Estimates from a network trained on simulations for materials that may not exist (not calculations).

| Formula | Space group | Theory | Remark | Predicted energy band gap [eV] |
|---|---|---|---|---|
| CuInSn2SiN4 | #7 | ML-HSE06 hybrid DFT | - | 1.31 |
| Sr2NiHf3(BO3)6 | #146 | ML-PBE0 | - | 6.59 |
| Cs2Se | Fm-3m | ML-GW (G0W0 from r²SCAN) | - | 3.63 |
| Pr3Ta18B6Ru13 | Cm | ML-HSE06 hybrid DFT | 4f levels left out | 0.00 |